Estimated by a model fitted to DFT

ML-r²SCAN+rVV10 run on R3m MoS₂(0001) covered by P6₃/mmc WSe₂(0001) finished: work of separation = 0.4 J/m²
ML-r²SCAN+rVV10 run on Pm3̄m ScAl₃(100) covered by Cmcm NiB(010) finished: work of separation = 3.64 J/m²
ML-r²SCAN+rVV10 run on Fm-3m YP(100) on Pm-3m TbHg(100) finished: work of separation = 1.87 J/m²
ML-r²SCAN+rVV10 run on R3̄c LaCuO₃(112̄0) covered by Fm3̄m NbN(100) finished: work of separation = 4.44 J/m²
ML-r²SCAN+rVV10 run on I4/m Nb21S8(110) on Im-3m Nb(110) finished: work of separation = 4.2 J/m²
ML-r²SCAN+rVV10 run on Pnma CuSbS₂(001) covered by P2₁/m HfTe₃(001) (remark: this method failed a lab check: work of separation) finished: work of separation = 0.48 J/m²
ML-r²SCAN+rVV10 run on Fm-3m Ir(111) on P21/c Mg3P2O8(011) (remark: this method failed a lab check: work of separation) finished: work of separation = 0.66 J/m²
ML-r²SCAN+rVV10 run on P6₃/mmc La(0001) covered by P6₃mc Ru₇B₃(0001) finished: work of separation = 4.32 J/m²
ML-r²SCAN+rVV10 run on Fm3̄m Ag(110) covered by Pm3̄m ScRh₃(100) finished: work of separation = 3.14 J/m²
ML-r²SCAN+rVV10 run on P4/nmm BaHfN₂(001) covered by R32 Ni₃Se₂(011̄2) (remark: this method failed a lab check: work of separation) finished: work of separation = 0.67 J/m²
ML-r²SCAN+rVV10 run on Fd-3m YIr2(100) on Pnma TiSi(001) finished: work of separation = 3.68 J/m²
ML-r²SCAN+rVV10 run on Aem2 Ta₃S₂(010) covered by Pm3̄m LuMg(100) finished: work of separation = 2.21 J/m²
ML-r²SCAN+rVV10 run on I4₁/a SrMoO₄(001) covered by Pm3̄m VRh₃(100) (remark: this method failed a lab check: work of separation) finished: work of separation = 1.91 J/m²
ML-r²SCAN+rVV10 run on Pca2₁ Bi₂MoO₆(120) covered by P2₁/c MoO₂(010) (remark: this method failed a lab check: work of separation) finished: work of separation = 1.71 J/m²
ML-r²SCAN+rVV10 run on I4/mmm La₂O₂Te(102) covered by R3̄m Bi₃Se₄(0001) (remark: this method failed a lab check: work of separation) finished: work of separation = 0.38 J/m²
ML-r²SCAN+rVV10 run on I4/mcm Hf₂Ge(211) covered by P4/nmm TaMoN(001) finished: work of separation = 2.34 J/m²